ML estimates for known or invented materials (not first-principles results):

* La5CrAgSn3Ru (space group R-3m): ML-DFT (r2SCAN) imaginary part of the interband dielectric function at 3 eV 14.3
* InSi5 (space group Cmmm): ML-DFT (r2SCAN) imaginary part of the interband dielectric function at 3 eV 22.8
* Tl2O5 (space group C2/m): ML-r2SCAN+rVV10 imaginary part of the interband dielectric function at 3 eV 2.49
* Ca9Tm3MnAg4 (space group P-6c2): ML-DFT (r2SCAN) imaginary part of the interband dielectric function at 3 eV 3.67
* Y3Ge2Mo7Ir (space group C2/c): ML-DFT (r2SCAN) imaginary part of the interband dielectric function at 3 eV 19.9
* La5CeAl5In (space group I4): ML-DFT (r2SCAN) imaginary part of the interband dielectric function at 3 eV 11.7
* SiAs2Se4 (space group R-3m): ML-r2SCAN+rVV10 imaginary part of the interband dielectric function at 3 eV 21.1
* ordered CuTe0.5Se1.5 (space group C2/m): ML-DFT (r2SCAN) imaginary part of the interband dielectric function at 3 eV 8.3
* Pd3ScAl8 (space group P3m1): ML-DFT (r2SCAN) imaginary part of the interband dielectric function at 3 eV 19.2
* Mg6Ga23 (space group Fm-3m): ML-DFT (r2SCAN) imaginary part of the interband dielectric function at 3 eV 12.0
* TaNi12Si3 (space group Im-3m): ML-DFT (r2SCAN) imaginary part of the interband dielectric function at 3 eV 13.8
* Ir2Ga3Sn (space group Cmcm): ML-DFT (r2SCAN) imaginary part of the interband dielectric function at 3 eV 12.3
* Ni23Pt19 (space group Cmmm): ML-DFT (r2SCAN) imaginary part of the interband dielectric function at 3 eV 11.8
* Ti5MoPt4 (space group P4/mmm): ML-DFT (r2SCAN) imaginary part of the interband dielectric function at 3 eV 15.1
* Ti5SnSb3 (space group P63/mcm): ML-DFT (r2SCAN) imaginary part of the interband dielectric function at 3 eV 12.8
* Ca2PrIr4Al3 (space group P-4m2): ML-DFT (r2SCAN) imaginary part of the interband dielectric function at 3 eV 13.8